Estimated by a model fitted to DFT

monoclinic HfO2, Cu_{Hf}-Sn_{Hf} associate / ML-hybrid DFT (HSE06) (remark: shallow levels aren't counted) / (-2/-3) level relative to the valence band maximum 3.13 eV